Sr(OH)2 in P-3m1, H and O on each other's sites, charge: 0 by ML-r²SCAN+rVV10 => E_f (close antisite pair) 4.34 eV